formula; symmetry; system; functional; remark; result
CdTiO3; Amm2; O migration by the vacancy mechanism, charge: -2, path: the easiest; ML-HSE06 on a learned potential's paths; -; Em 0.48 eV
GaSb0.4375As0.5625–Ga0.125In0.875As heterointerface, (110) orientation, at the in-plane lattice constant of GaAs; -; -; ML-HSE06 with spin–orbit coupling; this method failed a lab check; valence band discontinuity ΔEv (positive if higher in the first layer) 0.21 eV